These calculated values have been blurred a little, so none is exact

Crystal, Space group, System, Method, Remark, Result
wurtzite GaN, P63mc, As on N's site next to interstitial Li, approximate HSE06, -, binding energy associated with As_N(0) + Li_i(+1) → As_N–Li_i(+1) -0.74 eV
alpha-quartz SiO2, P3221, nearest-neighbour configuration of Li at an interstitial site and a single Hf atom replacing Si, approximate HSE06, -, binding energy with pair and constituents neutral 0.77 eV
monoclinic ZrO2, -, nearest-neighbor pair of interstitial H and F replacing an O atom, approximate HSE06, -, complex binding energy with E_F at the conduction band's bottom 0.18 eV
monoclinic HfO2, -, substitutional S on the O site with a single Ca atom replacing Hf as its nearest neighbour, approximate HSE06, Ca_Hf–S_O(+4) may not be converged; the host may rearrange around Ca_Hf(0), pair binding energy at total charge +4 3.11 eV
wurtzite AlN, P63mc, single C atom replacing N directly beside one Mg atom in place of a host Al atom, approximate HSE06, C_N–Mg_Al(+5) can rearrange into a lower defect; C_N–Mg_Al(+5) may not be converged; C_N(+5) may not be converged, charge-conserving binding energy for C_N(+5) + Mg_Al(0) → C_N–Mg_Al(+5) 2.57 eV
zinc-blende GaAs, -, Mg_Ga-Mg_Ga pair, approximate HSE06, -, binding energy (positive if they attract) (Mg_Ga(-1) + Mg_Ga(-1) → Mg_Ga–Mg_Ga(-2)) -0.26 eV
zinc-blende InP, -, O on the P site paired with a vacancy on the In site, approximate HSE06, O_P–v_In can rearrange into a lower defect; v_In can rearrange into a lower defect, fixed-charge binding energy for O_P(+1) + v_In(-2) → O_P–v_In(-1) 1.66 eV
α-Al2O3, R-3c, interstitial Cu directly beside Zn at a site normally held by Al, approximate HSE06, Zn_Al–Cu_i can rearrange into a lower defect, binding energy of the pair in charge state +1 0.92 eV
hexagonal La2O3, -, Si_La substitution paired with silicon in place of one lanthanum atom, approximate HSE06, -, fixed-charge binding energy for Si_La(+1) + Si_La(+1) → Si_La–Si_La(+2) -0.52 eV
bulk 2H-WSe2, -, Re on W's site next to a vacancy of Se, approximate HSE06, the donor level of Re_W is probably too deep, binding energy evaluated at mid-gap 0.43 eV
diamond cubic Si, -, Au_Si-Se_Si complex, approximate HSE06, -, binding energy of the complex formed via Au_Si(-1) + Se_Si(0) → Au_Si–Se_Si(-1) 1.71 eV
cubic BN, -, nearest-neighbor pair of a H_i interstitial and a vacant B site, approximate HSE06, -, "complex binding energy, v_B(-1) + H_i(+1) → v_B–H_i(0) 5.49 eV"
3C-SiC, -, Al_Si-Al_Si complex, approximate HSE06, Al_Si(0) may not be converged, energy released by the reaction Al_Si(0) + Al_Si(0) → Al_Si–Al_Si(0) 0.18 eV
bixbyite Sc2O3, -, Zr on Sc's site next to a vacancy of O, approximate HSE06, -, binding energy (attraction positive) for Zr_Sc(+1) + v_O(+2) → Zr_Sc–v_O(+3) -0.89 eV
germanium, -, Bi_Ge-O_i pair, approximate HSE06, -, binding energy (positive if they attract) (Bi_Ge(+1) + O_i(0) → Bi_Ge–O_i(+1)) -0.08 eV
β-Ga2O3, -, Fe in place of one Ga atom beside an Al atom occupying a Ga site, approximate HSE06, -, binding energy (positive if they attract) (Fermi level at the conduction band's bottom) 0.27 eV
tetragonal SrTiO3, -, F on O's site next to F on O's site, approximate HSE06, "sensitive to the host's soft mode; the perfect host can distort, which the reference lacks", association energy for F_O(+1) + F_O(+1) → F_O–F_O(+2) -0.51 eV
bulk 2H-MoS2, -, S monovacancy and an empty S lattice site side by side, approximate HSE06, -, binding energy associated with v_S(0) + v_S(0) → v_S–v_S(0) 0.13 eV
β-Si3N4, -, Si occupying one N site paired with the Ti_Si substitutional defect at nearest-neighbour distance, approximate HSE06, -, binding energy of the complex formed via Si_N(+1) + Ti_Si(-1) → Si_N–Ti_Si(0) 1.27 eV
2H-WS2, -, complex of O substituting for S and a V_S vacancy, approximate HSE06, -, binding energy (positive if they attract) (Fermi level at the valence band's top) -0.03 eV
InGaZnO4, P2/m, "Si on Ga's site next to interstitial H, an ordered alloy", approximate HSE06, -, binding energy (positive if they attract) (Fermi level at mid-gap) -0.52 eV
zinc-blende ZnSe, -, nearest-neighbor pair of a missing Zn atom and a N_Se substitution, approximate HSE06, N_Se–v_Zn can rearrange into a lower defect, stabilization energy of the pair in N_Se(-1) + v_Zn(-2) → N_Se–v_Zn(-3) -1.38 eV
"Hf0.5Zr0.5O2 in hafnia's polar orthorhombic form, with Hf and Zr in alternate (001) planes", -, complex of the O monovacancy and a vacancy left by a missing O atom at nearest-neighbour separation, approximate HSE06, -, association energy for v_O(-1) + v_O(-1) → v_O–v_O(-2) 0.29 eV
sphalerite ZnTe, -, nearest-neighbour pair of the N_Te substitutional defect and a vacant Zn site, approximate HSE06, N_Te–v_Zn can rearrange into a lower defect, binding energy of the pair in charge state -1 0.07 eV